| Crystal | Symmetry | Method | Remark | Result |
|---|---|---|---|---|
| a-SiAlTiOx (Si:Al:Ti = 48:29:23) | - | ML-r2SCAN with HSE06's shift | a learned potential made the glass; this method failed a lab check | estimated Tauc gap 4.52 eV |
| Ba3In2P4 | Pnnm, No. 58 | ML-r2SCAN | - | mean lattice thermal conductivity with one isotope of each element at 300 K by the Boltzmann equation in r2SCAN 2.04 W/(m K) |